Machine-learning estimates, not calculations

{"formula": "ScSe(100)/YCuO₂(101̄0) interface", "xc": "surrogate r2SCAN+rVV10", "remark": "this method failed a lab check: work of separation", "work of separation [J/m²]": 0.9}